# Predictions of a model fitted to DFT for real and hypothetical materials (not calculations)

- 53.3In₂O₃–33.6Ga₂O₃–13.1SnO₂ glass (mol%): ML-DFT-r2SCAN (remark: a learned potential made the glass) static relative permittivity 14.6